# Surrogate-model predictions for possibly hypothetical materials

F4MgPb (R-3m) by ML-r²SCAN+rVV10, without spin-orbit coupling, over all directions => electron band mass 0.76 m₀
CdGa2SSe3 (P1) by ML-r²SCAN+rVV10 => electron band mass 0.186 m₀